Estimated by a model fitted to DFT

crystal, functional, remark, work of interfacial separation [J/m^2]
P63/mmc Re(0001) on P3221 SiO2(10-10), estimated r2SCAN+rVV10, this method failed a lab check: work of separation, 2.96
cubic Si (110) deposited on orthorhombic FeP2 (010), estimated r2SCAN+rVV10, -, 2.26